Zn0.89Be0.11Te (F-43m, No. 216) / ML-estimated band gap / 2.37 eV
AgBSeO (P4/nmm, No. 129) / ML-estimated thermal conductivity / 1.30 W m⁻¹ K⁻¹
AgI2Rb / ML-estimated band gap / 2.99 eV
PrAlSb2 (C222_1, No. 20) / ML-estimated volume per atom / 26.7 Å³
Zr0.9Y0.1O1.962 / ML-estimated linear thermal expansion coefficient / 9.3 ppm/°C
Fe2AgN / ML-estimated shear modulus / 54 GPa
NbInPtO6 / ML-estimated highest zone-centre phonon frequency / 820 cm⁻¹
In1.9Sn0.1O3 / ML-estimated band gap / 4.24 eV